Machine-learning estimates, not calculations

With surrogate HSE06, we obtain for the In_Ga-K_Ga complex in InGaZnO4 [P2/m] (an ordered alloy) a binding energy (positive if they attract) (Fermi level at mid-gap) of -0.01 eV.